These calculated values have been blurred a little, so none is exact

approximate DFT-HSE06 run on monoclinic gallium oxide, Zn_Ga–Ca_Ga finished: Eb (> 0 is attractive) for Fermi energy at mid-gap = -0.35 eV
approximate DFT-HSE06 run on bixbyite indium oxide, Zn_In–Al_In finished: Eb (> 0 is attractive) for Fermi energy at mid-gap = -0.25 eV
approximate DFT-HSE06 run on silicon, V_Si–Sn_Si finished: Eb (> 0 is attractive) for (Sn_Si–V_Si) (q = -1) formed from Sn_Si (q = 0) + V_Si (q = -1) = 1.44 eV
approximate DFT-HSE06 run on zinc oxide, F_O–Ag_Zn finished: Eb (> 0 is attractive) for neutral defects = 2.47 eV
approximate DFT-HSE06 run on monoclinic HfO2 (P21/c), La on Hf's site next to Zr on Hf's site finished: (0/-1) charge transition level above the VBM = 0.43 eV
approximate DFT-HSE06 run on AlAs (F-43m), Ru migration by the interstitial mechanism, zinc-blende, charge 0, unpaired electrons: 2 finished: 3D migration energy barrier Em = 1.65 eV
approximate DFT-HSE06 run on HZO (Pc), Ta_Hf–N_O, atomically ordered alloy (remark: the host may rearrange around N_O–Ta_Hf(+6); N_O–Ta_Hf(+6) may not be converged) finished: (+6/+4) charge transition level above the VBM = 0.46 eV
approximate DFT-HSE06 run on m-zirconia, H_i–Cl_O finished: (+4/+2) charge transition level above the VBM = 0.57 eV
approximate DFT-HSE06 run on cuprite (cuprous oxide), Na_Cu–Cl_O finished: Eb (> 0 is attractive) for neutral defects = 0.57 eV
approximate DFT-HSE06 run on c-boron nitride, H_i–V_N (remark: v_N–H_i can rearrange into a lower defect) finished: (+1/0) charge transition level above the VBM = 3.91 eV
approximate DFT-r2SCAN run on InP (F-43m), As migration by the vacancy mechanism, zinc-blende, on P's site, paired with a vacancy of P, charge -1 finished: 3D migration energy barrier Em = 2.26 eV
approximate DFT-HSE06 run on cadmium telluride, V_Te–V_Te finished: Eb (> 0 is attractive) for Fermi energy at the valence band edge = -1.01 eV
approximate DFT-HSE06 run on cubic yttrium oxide (Ia-3), O_i–Si_Y finished: Eb (> 0 is attractive) for (Si_Y–O_i) (q = +1) formed from Si_Y (q = +1) + O_i (q = 0) = 0.55 eV
approximate DFT-HSE06 run on α-alumina (R-3c), Mg_Al–F_O finished: (+1/0) charge transition level above the VBM = 0.76 eV
approximate DFT-HSE06 run on GaP (F-43m), Zr migration by the interstitial mechanism, zinc-blende, charge 0, unpaired electrons: 2 finished: 3D migration energy barrier Em = 1.35 eV
approximate DFT-HSE06 run on aluminum nitride, Sc_Al–O_N finished: Eb (> 0 is attractive) for (O_N–Sc_Al) (q = 0) formed from O_N (q = 0) + Sc_Al (q = 0) = 0.17 eV
approximate DFT-HSE06 run on alpha-SnO (P4/nmm), In on Sn's site next to Na on Sn's site finished: Eb (> 0 is attractive) for neutral defects = 0.26 eV
approximate DFT-HSE06 run on magnesium oxide, N_O–Li_Mg finished: (0/-1) charge transition level above the VBM = 1.43 eV
approximate DFT-HSE06 run on alpha-quartz silica, N_O–Mg_Si (remark: Mg_Si–N_O can rearrange into a lower defect) finished: (+2/+1) charge transition level above the VBM = 1.94 eV
approximate DFT-r2SCAN run on β-silicon nitride (P63/m), interstitial Fe (Fe_i) diffusion, q = 0, unpaired electrons: 2 finished: migration barrier along [0 0 1] = 0.06 eV
approximate DFT-HSE06 run on germanium, Sb_Ge–S_Ge finished: Eb (> 0 is attractive) for (S_Ge–Sb_Ge) (q = +1) formed from S_Ge (q = 0) + Sb_Ge (q = +1) = 0.88 eV
approximate DFT-HSE06 run on gallium nitride, Be_i–B_Ga finished: Eb (> 0 is attractive) for Fermi energy at the conduction band edge = 1.84 eV
approximate DFT-r2SCAN run on TaC (Fm-3m), Co migration by the vacancy mechanism, rock-salt, on Ta's site, paired with a vacancy of Ta (remark: The search reached its limit of time before it had tried every likely hop, so a lower path is likelier than usual; The lowest form has the vacancy as far from the guest as the definition allows, so they may repel, and be kept together only by the definition) finished: 3D migration energy barrier Em = 3.41 eV
approximate DFT-HSE06 run on zinc selenide, Li_Zn–Al_Zn finished: Eb (> 0 is attractive) for Fermi energy at mid-gap = 0.39 eV